{"formula": "MgK2Se2", "sg": "Ibam, no. 72", "xc": "ML-r2SCAN+rVV10", "electron DOS mass mde [m_0]": 0.28}
{"formula": "CaRa2At6", "sg": "Immm, no. 71", "xc": "ML-r2SCAN+rVV10", "electron DOS mass mde [m_0]": 0.29}
{"formula": "Na3Sr3PaP2O12", "sg": "Cc", "xc": "ML-r²SCAN", "electron DOS mass mde [m_0]": 32}
{"formula": "TlRbGeOSe2", "sg": "C2/m, no. 12", "xc": "ML-r2SCAN+rVV10", "electron DOS mass mde [m_0]": 1.43}
{"formula": "YCsGeO4", "sg": "P21/m, no. 11", "xc": "ML-r²SCAN", "electron DOS mass mde [m_0]": 0.48}
{"formula": "MoSnInCdO6", "sg": "R3, no. 146", "xc": "ML-r2SCAN+U", "electron DOS mass mde [m_0]": 0.245}
{"formula": "PtGa2BaO5", "sg": "P4/mbm, no. 127", "xc": "ML-r²SCAN", "electron DOS mass mde [m_0]": 0.60}
{"formula": "LuCsP2S6", "sg": "P-1, no. 2", "xc": "ML-r²SCAN", "electron DOS mass mde [m_0]": 1.73}
{"formula": "CoCaF4", "sg": "I4/mcm, no. 140", "xc": "ML-r2SCAN+U", "electron DOS mass mde [m_0]": 5.0}
{"formula": "CsCaYCl6", "sg": "P312", "xc": "ML-r2SCAN+rVV10", "electron DOS mass mde [m_0]": 8.4}
{"formula": "CuSn2SeO7", "sg": "P-1", "xc": "ML-r²SCAN", "electron DOS mass mde [m_0]": 10.3}
{"formula": "CuKCsBrCl3", "sg": "C2/c, no. 15", "xc": "ML-r2SCAN+rVV10", "electron DOS mass mde [m_0]": 12.5}
{"formula": "FrNaSe", "sg": "P4/nmm", "xc": "ML-r2SCAN+rVV10", "electron DOS mass mde [m_0]": 0.225}
{"formula": "C7H14INaO6", "sg": "C2221", "xc": "ML-r2SCAN+rVV10", "electron DOS mass mde [m_0]": 1.59}
{"formula": "ZrAgF5", "sg": "Immm, no. 71", "xc": "ML-r²SCAN", "electron DOS mass mde [m_0]": 0.87}
{"formula": "barium chloroiodide", "sg": "Pnma, no. 62", "xc": "ML-r2SCAN+rVV10", "electron DOS mass mde [m_0]": 0.55}
{"formula": "Ag5CsO3", "sg": "Cm, no. 8", "xc": "ML-r2SCAN+rVV10", "electron DOS mass mde [m_0]": 1.86}
{"formula": "Tc2P3O11", "sg": "Aem2, no. 39", "xc": "ML-r2SCAN+U", "electron DOS mass mde [m_0]": 10.9}
{"formula": "NiCoPaTeF12", "sg": "P-31c, no. 163", "xc": "ML-r2SCAN+U", "electron DOS mass mde [m_0]": 28}
{"formula": "CaSr2TeO6", "sg": "Fm-3m, no. 225", "xc": "ML-r²SCAN", "electron DOS mass mde [m_0]": 0.49}
{"formula": "AuCl7", "sg": "P-1, no. 2", "xc": "ML-r2SCAN+rVV10", "electron DOS mass mde [m_0]": 4.2}
{"formula": "CoDySrO4", "sg": "I4mm, no. 107", "xc": "ML-r2SCAN+U", "electron DOS mass mde [m_0]": 1.93}
{"formula": "RhPtAuO4", "sg": "Imma, no. 74", "xc": "ML-r²SCAN", "electron DOS mass mde [m_0]": 1.36}
{"formula": "Ba2Na2TeF12", "sg": "Cc", "xc": "ML-r²SCAN", "electron DOS mass mde [m_0]": 1.31}
{"formula": "Ag2RbCl3", "sg": "Cmcm, no. 63", "xc": "ML-r2SCAN+rVV10", "electron DOS mass mde [m_0]": 0.41}
{"formula": "MnTl2F6", "sg": "P42/mnm, no. 136", "xc": "ML-r²SCAN", "electron DOS mass mde [m_0]": 6.0}
{"formula": "NiMgP2O7", "sg": "P21/c, no. 14", "xc": "ML-r2SCAN+U", "electron DOS mass mde [m_0]": 25.5}
{"formula": "Zr3InGeBi3Se12", "sg": "Pnma", "xc": "ML-r2SCAN+rVV10", "electron DOS mass mde [m_0]": 1.42}
{"formula": "Ac2SiI2", "sg": "R-3m", "xc": "ML-r2SCAN+rVV10", "electron DOS mass mde [m_0]": 1.41}
{"formula": "K2PuBr4Cl2", "sg": "C2/m", "xc": "ML-r2SCAN+rVV10", "electron DOS mass mde [m_0]": 12.4}
{"formula": "Ir3GaLa4O12", "sg": "P-1, no. 2", "xc": "ML-r²SCAN", "electron DOS mass mde [m_0]": 3.1}
{"formula": "C12H14LiN7O3", "sg": "C2/c, no. 15", "xc": "ML-r2SCAN+rVV10", "electron DOS mass mde [m_0]": 8.4}